Estimates, from a fitted model

# ML-estimated ΔH_f [eV/atom]
Be1 Ga2 Na8 O13 P2, -2.42
S3 Ta2, -1.17
KGa, -0.18
Al4 Si3, -0.04
orthorhombic scandium trihydride (Pnma), -0.52
Ag3 Al1, -0.09
Mn4 Pr1, -0.08
H23 K9 Si3 Zn1, -0.22